orthorhombic MgO₄PdZn (C222₁, orthorhombic)
functional: ML-r2SCAN meta-GGA
hole Fröhlich coupling constant: 1.73